ML estimates.

ML-r²SCAN run on SrAg2GeS4 (Pmn21), (010) surface, from the bulk band edges finished: valence band maximum below the vacuum level = 5.49 eV
ML-r²SCAN run on KHSi2O5 (Pnma), (101) surface, from the bulk band edges finished: valence band maximum below the vacuum level = 6.55 eV
ML-HSE run on PbTiO3 (P2/c), (110) surface, from the bulk band edges finished: valence band maximum below the vacuum level = 6.66 eV
ML-HSE run on Na₂SiTe₃ (P2₁/c), (001) surface, from the bulk band edges finished: valence band maximum below the vacuum level = 4.99 eV